Machine-learning estimates, not calculations

trigonal SiO2(10-10)/corundum-type Cr2O3(01-12) | ML-predicted r2SCAN+rVV10 | work of separation: 3.57 J/m²
cubic Nb3Al2C(100)/rhombohedral AgScO2(01-12) | ML-predicted r2SCAN+rVV10 (remark: this method failed a lab check: work of separation) | work of separation: 2.33 J/m²